According to ML-DFT-HSE06, orthorhombic MoOCl$_2$ [No. 71] has an estimated band gap of 0.45 eV.